Predictions of a model fitted to DFT for real and hypothetical materials (not simulated directly):

formula  symmetry  functional  energy of formation [eV per atom]
KNb(PO4)2  P-3, #147  ML-DFT (r2SCAN)  -2.60
LaMg5Ni2  Immm, #71  ML-DFT (r2SCAN)  -0.10
Na4NiPtO4  P63mc  ML-DFT (r2SCAN)  -1.27
CrRe4AgC3  P-6m2, #187  ML-DFT (r2SCAN)  0.07
Y17Zr20N40  R3m, #160  ML-DFT (r2SCAN)  -1.91
KYMo2O8  P-3m1, #164  ML-DFT (r2SCAN)  -2.61
BaPuBr6  R-3  ML-r²SCAN+U+rVV10  -1.89
KHf12TlIn2  P-6m2, #187  ML-DFT (r2SCAN)  -0.03
Mn3Nb2Ge6  Amm2, #38  ML-DFT (r2SCAN)  -0.18
CsZr4N5  R-3m, #166  ML-DFT (r2SCAN)  -1.66
Ca3Pt2  R-3m, #166  ML-r²SCAN+rVV10  -0.81
Sr(Na3)F  P-6m2, #187  ML-PBE0  -1.13